Estimates, from a fitted model

# ML-estimated bulk modulus [GPa]
P$_{7}$Pt$_{3}$: 217
Co3Cl [Pnma]: 91
Ni(BH$_{4}$)$_{2}$: 19.3
Ta3O: 258
InSi$_{4}$S$_{8}$: 27.2
Ti$_{0.55}$Zr$_{0.45}$B$_{2}$: 241
K$_{2}$Sb$_{2}$Pb$_{2}$I$_{2}$O$_{5}$: 23.8
Li$_{0.5}$Na$_{0.5}$F: 54
Ba$_{2}$CrReO$_{6}$: 160
Ca$_{0.99}$Sr$_{0.01}$CO$_{3}$: 70
Ti3Pb2Se8: 41.3
Ba2OSe: 47.5
EuY$_{2}$Fe$_{2}$As$_{4}$: 65
Fe8ErHf3: 159
Sb$_{0.25}$As$_{0.75}$: 46.1
Zr$_{2}$GaN: 170